* Ag1 In1 S5 Zn3 [P1]: ML-DFT-r2SCAN static dielectric constant 9.0
* Ba2CaC6O6N6 [R-3]: ML-DFT-r2SCAN static dielectric constant 8.1